{"compound": "hexagonal RuZr6Sb2", "space_group": "P-62m, no. 189", "method": "ML-r2SCAN", "reflectance at 650 nm [%]": 55}